Estimated by a model fitted to DFT

Within ML-HSE06 hybrid DFT, the Al_Hf-As_Hf associate in HfO2 (hafnium dioxide) (#29) (remark: shallow levels aren't counted) is found to have a donor level (0/+1) above E_v of 0.9 eV.